ML estimates for possibly hypothetical materials (not first-principles results)

Q: What does ML-DFT-r2SCAN give for a (01-12)-oriented CdSiF6 surface in R-3?
A: The ionization potential is 10.1 eV.

Q: What does ML-DFT-r2SCAN give for FrAsV2O8 in P-3?
A: The average electron effective mass is 4 m₀.

Q: What does ML-r2SCAN+U give for SbGeMoO6 in Pmmm?
A: The bulk modulus is 225 GPa.

Task: estimate the ML-DFT-r2SCAN result for Al2MgSiP4 in P-1.
Answer: static dielectric constant 10

Task: estimate the ML-DFT-r2SCAN result for a Zr3Ag/a-ZrO2 stack (remark: a learned potential made the glass; this method failed a lab check).
Answer: metal gate effective work function 3.7 eV

Task: estimate the ML-DFT-r2SCAN result for AuZnPd2Ba8 in P2/m.
Answer: bare plasma frequency ωpl 1.8 eV

Task: estimate the ML-DFT-r2SCAN result for TiZrGeO6 in P321.
Answer: static dielectric constant 37

Task: estimate the ML-DFT-HSE06 result for BiCs2F5 in Cmcm.
Answer: static dielectric constant 9

Q: What does ML-r2SCAN with HSE06 band edges give for VCoSi deposited on 4H-SiC(0001) (remark: this method failed a lab check)?
A: The Ec − EF at the interface is 1.2 eV.

Task: estimate the ML-r2SCAN, quasi-harmonic to first order result for CCo7 in Fm-3m.
Answer: direction-averaged linear expansion coefficient αL(300 K) computed with the r2SCAN functional 10 ppm/°C

Task: estimate the ML-r2SCAN+U+rVV10 and HSE06 result for CrVTl4I8 in P43.
Answer: high-frequency dielectric constant ε∞ 5.7

Q: What does ML-DFT-r2SCAN give for HfSiAl in P-62m?
A: The room-temperature resistivity is 40 μΩ cm.